| formula | space group | system | functional | ionization potential [eV] |
|---|---|---|---|---|
| Ge1 Te3 | #4 | (0 0 1) slab | ML-r²SCAN | 5.01 |
| Cr2SiO4 | I-42d | (001) surface | ML-r²SCAN | 4.67 |
| Mn2 N2 Ra1 | #139 | (0 0 1) slab | ML-r²SCAN | 1.31 |
| Ga1 O4 V1 | #30 | (1 1 0) slab | ML-r²SCAN | 8.00 |
| KNbO3 | Pbcm | (211) surface | ML-r²SCAN | 6.62 |
| Al1 B1 Na2 O4 | #14 | (0 0 1) slab | ML-r²SCAN | 5.03 |
| Mn1 O6 Pt1 Sb1 | #15 | (0 0 1) slab | ML-r2SCAN+U | 6.59 |
| Al1 S1 Si1 | #166 | (0001) slab | ML-r²SCAN | 4.80 |